Output of a DFT surrogate for known or invented materials (not calculations):

BaFeZr<sub>2</sub>Sb<sub>4</sub> (barium iron zirconium antimonide) (Pm, #6); ML-HSE06; predicted band gap: 0.00 eV
GaN (0001)/Zr<sub>2</sub>Ag interface; ML-r²SCAN with HSE06 band edges (remark: this method failed a lab check); electron barrier: 1.03 eV
Ca<sub>2</sub>Ni<sub>2</sub>Ge<sub>2</sub>N(100) surface (C2/m, #12); ML-r²SCAN; work function: 2.91 eV
bilayer Ca2CuO2I2; ML-r²SCAN+rVV10 (remark: this method failed a lab check); work of separation: 0.254 J/m²
Cu3Au on amorphous ZrO2; ML-r²SCAN (remark: a learned potential made the glass); unrelaxed work of separation: 1.02 J/m²
non-crystalline Sn<sub>0.47</sub>Zn<sub>0.38</sub>In<sub>0.09</sub>Hf<sub>0.06</sub>O<sub>1.575</sub>; ML-r²SCAN (remark: a learned potential made the glass); static dielectric constant: 15.2
Na<sub>3</sub>La<sub>5</sub>O<sub>8</sub>(OH)<sub>2</sub> (P4<sub>1</sub>2<sub>1</sub>2, #92); ML-r²SCAN; mean lattice thermal conductivity with one isotope of each element at 300 K by the Boltzmann equation in r2SCAN: 1.75 W/(m K)
Ti<sub>2</sub>SnO<sub>6</sub> (titanium tin oxide) (Pca2<sub>1</sub>, #29); ML-r²SCAN+rVV10, averaged at 300 K; mean hole mass: 3.3 mₑ
ZnCu4SnGeS8 (Amm2); ML-r²SCAN (remark: without LO-TO splitting); highest zone-center phonon: 381 cm⁻¹
Ba<sub>6</sub>LaHoNb<sub>4</sub>O<sub>20</sub> (P1, #1); ML-r²SCAN; static dielectric constant: 45.8
Cd<sub>8</sub>SnSe<sub>6</sub> (cadmium tin selenide) (Pmn2<sub>1</sub>, #31), (110) face, from the bulk band edges; ML-r²SCAN; ionization energy: 5.30 eV
ZnNbCr<sub>4</sub> intermetallic (F-43m, #216), (311) face; ML-r²SCAN; surface energy: 2.92 J/m²
1L Bi<sub>2</sub>Se<sub>3</sub> contacted by ZrC (100); ML-r²SCAN+rVV10; unrelaxed work of separation: 0.57 J/m²
SrNi<sub>3</sub>Ge<sub>2</sub>Bi<sub>2</sub>C(01-15) surface (R-3m, #166); ML-vdW-DF-cx; work function: 3.97 eV
AgP3 (Im-3); ML-PBEsol; bulk modulus: 81 GPa
Hf<sub>2</sub>V<sub>2</sub>Rh intermetallic (I4/mmm, #139), (001) face; ML-r²SCAN; work function: 3.67 eV